| compound | method | remark | E_c − E_F at the interface [eV] |
|---|---|---|---|
| LiTl(110) on top of AlGaN2(110) [wurtzite (10-10)] | ML-r2SCAN+rVV10 with HSE06 band edges | this method failed a lab check | 1.95 |
| I4/mcm CuAl2(101) on Pmc21 AlGaN2(010) [wurtzite (10-10)] | ML-r2SCAN+rVV10 with HSE06 band edges | this method failed a lab check | 1.90 |
| Cmcm TiSi2(010) on R-3m B(10-11) | ML-r2SCAN+rVV10 with HSE06 band edges | this method failed a lab check | 1.38 |
| Pt3Si(110) on top of ZrSe3(001) | ML-r2SCAN+rVV10 with HSE06 band edges | this method failed a lab check | 0.16 |
| ErAs(100) on top of GeSb2Te4(0001) | ML-r2SCAN+rVV10 with HSE06 band edges | this method failed a lab check; 4f levels left out | -0.12 |
| Hf(10-11) on top of cubic CdS(110) | ML-r2SCAN+rVV10 with HSE06 band edges | this method failed a lab check | -0.13 |
| Y3Ge5(001) on top of BaSnF6(10-10) | ML-r2SCAN+rVV10 with HSE06 band edges | this method failed a lab check | 0.83 |
| Fm-3m Cu(111) on Pm-3m RbHgF3(100) | ML-r2SCAN+rVV10 with HSE06 band edges | this method failed a lab check | 0.37 |
| Ir(100) on top of Dy2O3(110) | ML-r2SCAN+rVV10 with HSE06 band edges | this method failed a lab check; 4f levels left out | 2.45 |
| Pnma Cr3C(011) on I-42d CuInSe2(110) | ML-r2SCAN+rVV10 with HSE06 band edges | this method failed a lab check | -0.17 |
| Co2Si(100) on top of Mg3Sb2(10-11) | ML-r2SCAN+rVV10 with HSE06 band edges | this method failed a lab check | 0.15 |
| P63/mmc Ti3AlC2(0001) on I41/a HfGeO4(001) | ML-r2SCAN+rVV10 with HSE06 band edges | this method failed a lab check | 1.40 |